crystal, space group, functional, refractive index at 589 nm (along c)
Sr2CrFe3N6O22, P21/m, ML-r²SCAN+U shifted to the HSE06 gap, 1.86
Fr3AgGe4, Pmmn, ML-r²SCAN shifted to the HSE06 gap, 4.07